Machine-learning estimates, not calculations

compound  functional  separation work [J m-2]
Ta2Si(101)/ScSe(100) interface  ML-predicted r²SCAN+rVV10  2.1
Fd-3m LiZn(110) on Fm-3m Pt(100)  ML-predicted r²SCAN+rVV10  4.3
Pm-3m TaIr3(100) on P63/mmc NiSb(0001)  ML-predicted r²SCAN+rVV10  4.51
Pnma YScO3(100) on Pnnm RuSb2(110)  ML-predicted r²SCAN+rVV10  0.68